ML-r2SCAN+rVV10 with HSE06 band edges gives P63/mmc Ti(10-11) on P-6m2 InSe(0001) (remark: this method failed a lab check) an n-type barrier height of 0.7 eV.

ML-r2SCAN+U gives NiPtB2O6 (space group R-3) an electron band mass of 4 mₑ.

ML-r2SCAN+rVV10 gives the Sn(100)/Pt2Si(101) interface (remark: this method failed a lab check) an interfacial work of separation of 1.9 J m⁻².

ML-r2SCAN+U predicts that Mo2SnCa3P2O13 (space group Cc) has an electron band mass of 5 mₑ.

ML-r2SCAN+rVV10 predicts that In4Li4Se7O (space group P-1) has a predicted E_gap of 1.8 eV.

ML-r2SCAN predicts that amorphous Zr0.6Ni0.4 (remark: a learned potential made the glass) has an energy of formation ΔE_f of -0.2 eV/atom.

ML-HSE06 on a learned potential's paths predicts that Cs migration by the interstitial mechanism in CsCaAs (space group P4/nmm) (charge: 3, path: the easiest) has a barrier height for migration of 0.2 eV.

ML-r2SCAN+rVV10 with HSE06 band edges gives substitutional Ca on the Rb site (CaRb) in Rb3OI (space group P-6) (remark: further charges may be stable) an ε(+1/0) − E_v of 2.3 eV.